Neural-network predictions for possibly hypothetical materials:

ML-r2SCAN+rVV10 run on RbHoSe2(0001)/MgV2O6(001) stack (remark: this method failed a lab check) finished: W_sep = 0.33 J/m²
ML-r2SCAN+rVV10 run on Sn(101)/TiB2(0001) stack (remark: this method failed a lab check) finished: W_sep = 3.38 J/m²
ML-r2SCAN+rVV10 run on ScF3(100)/orthorhombic SrZrO3(010) stack (remark: this method failed a lab check) finished: W_sep = 1.69 J/m²
ML-r2SCAN+rVV10 run on NiAl(110)/BaF2(111) stack (remark: this method failed a lab check) finished: W_sep = 0.66 J/m²
ML-r2SCAN+rVV10 run on AgScO2(0001)/PtS2(0001) stack (remark: this method failed a lab check) finished: W_sep = 1.02 J/m²
ML-r2SCAN+rVV10 run on LiZnN(110)/Ag(111) stack (remark: this method failed a lab check) finished: W_sep = 1.42 J/m²
ML-r2SCAN+rVV10 run on Fe(100)/SrF2(111) stack, lattice match 2 (remark: this method failed a lab check) finished: W_sep = 0.58 J/m²
ML-r2SCAN+rVV10 run on ZrC(100)/RuO2(110) stack (remark: this method failed a lab check) finished: W_sep = 2.00 J/m²
ML-r2SCAN+rVV10 run on SrPd2(100)/NaF(100) stack (remark: this method failed a lab check) finished: W_sep = 0.53 J/m²
ML-r2SCAN+rVV10 run on Nb5N6(0001)/Lu2SiO5(11-1) stack (remark: this method failed a lab check) finished: W_sep = 1.86 J/m²
ML-r2SCAN+rVV10 run on MnSb(10-11)/monoclinic B2O3(100) stack (remark: this method failed a lab check) finished: W_sep = 0.45 J/m²
ML-r2SCAN+rVV10 run on Zn3Mo2O9(001)/tetragonal GeO2(100) stack (remark: this method failed a lab check) finished: W_sep = 0.70 J/m²
ML-r2SCAN+rVV10 run on MgF2(110)/NaYS2(0001) stack (remark: this method failed a lab check) finished: W_sep = 0.31 J/m²
ML-r2SCAN+rVV10 run on YB12(100)/ScF3(110) stack, lattice match 2 (remark: this method failed a lab check) finished: W_sep = 0.94 J/m²
ML-r2SCAN+rVV10 run on FePd(001)/Ti3InN(110) stack (remark: this method failed a lab check) finished: W_sep = 4.44 J/m²
ML-r2SCAN+rVV10 run on P63/mmc V2GaC(0001) on Fm-3m TbAs(100) (remark: this method failed a lab check) finished: W_sep = 2.75 J/m²